At the ML-r2SCAN+rVV10 level, amorphous Ag34B19S25Se22 (remark: a learned potential made the glass) shows a Young's modulus of 35.8 GPa.
According to ML-r2SCAN+rVV10, a-Hf₀.₈Ti₀.₂O₀.₈₅₈N₀.₇₆₁ (remark: a learned potential made the glass) has a Young's modulus of 164 GPa.
According to ML-r2SCAN, Co₆₅Al₂₃As₄B₈ metallic glass (remark: a learned potential made the glass; the modulus is about 15% above a fully relaxed glass's) has a Young's modulus of 154 GPa.
At the ML-r2SCAN level, Mo₆₂W₂₅Zn₁₃ metallic glass (remark: a learned potential made the glass; the modulus is about 15% above a fully relaxed glass's) shows a Young's modulus of 175 GPa.
According to ML-r2SCAN+rVV10, a-Nb₃₇As₁₇Sb₃₄P₁₂ (remark: a learned potential made the glass) has a Young's modulus of 79 GPa.
According to ML-r2SCAN+rVV10, amorphous La50Bi42Hf8 oxide (remark: a learned potential made the glass) has a Young's modulus of 59 GPa.
At the ML-r2SCAN+rVV10 level, a-Ga₃₃Sb₃₉Te₂₈ (remark: a learned potential made the glass) shows a Young's modulus of 39.1 GPa.
At the ML-r2SCAN+rVV10 level, amorphous C64Zr32H4 at 2.712 g/cm³ (remark: a learned potential made the glass) shows a Young's modulus of 271 GPa.